According to ML-r2SCAN with spin–orbit coupling, C8H12CuN6O6 in P-1 has a spin-splitting strength α in the conduction band of 0.000 eV Å.
At the ML-r²SCAN level, Sr2PdAu4Ga3 in P-4m2 shows an electrical resistivity times electron MFP of 14 ×10⁻¹⁶ Ω m².
At the ML-r²SCAN level, orthorhombic GaNdSrO4 in P212121 (calculated at 300 K) shows a lattice thermal conductivity at a grain size of 100 nm of 2.0 W/mK.
At the ML-HSE level, rhombohedral Fe2TlLiI6 in R-3 shows an estimated direct band gap of 2.8 eV.
At the ML-r2SCAN+rVV10 level, tetragonal SnGaAgTe4 in I-4 shows a C44 of 23 GPa.
According to ML-r2SCAN+rVV10, monoclinic In2NaK3Br6 in C2/m has a cohesive energy including spin-orbit coupling of 2.9 eV per atom.
At the ML-r2SCAN+rVV10 level, monoclinic AgCuGe2Te3 in Cm shows a C66 of 21 GPa.
According to ML-r²SCAN, orthorhombic ZnRhGaMg in Pmn21 has an Im ε_inter at ħω = 5 eV of 7.7.
According to ML-r²SCAN, rhombohedral Al8MgLa3 in R3m has a total solar absorptance of an opaque surface of 33 %.
At the ML-r²SCAN level, orthorhombic SnCoAs in Pmn21 shows a Young's modulus of 154 GPa.
At the ML-HSE level, tetragonal YbScK2Sb2 in P-4m2 shows an estimated direct gap E_g,dir with spin-orbit coupling included of 1.1 eV.
According to ML-r²SCAN, orthorhombic VAsN3 in Amm2 has an electron spin polarisation at ε_F of 51 %.
At the ML-r2SCAN+rVV10 level, hafnium tritelluride (001)/Cu2CdSiTe4(001) shows a dipole-induced potential shift at the interface of 0.1 eV.
According to ML-r2SCAN+rVV10, BaCu3Pt in Pmn21 has a N(E_F) of 0.35 per eV per atom.
According to ML-r²SCAN, rhombohedral KZn2BO3Cl2 in R32 has a C11 of 93 GPa.
According to ML-r²SCAN, monoclinic Cu2Fe16Mn9Zr in C2/m has a reflectance at the dip of 52 %.